Predictions of a model fitted to DFT for possibly hypothetical materials

ML-r2SCANh gives Sn$_{2}$Ge$_{3}$SiO$_{12}$ (space group No. 35) a static relative permittivity of 13.6.
ML-r²SCAN gives Nd$_{2}$V$_{2}$BiIO$_{13}$ (space group No. 123) a static relative permittivity of 19.7.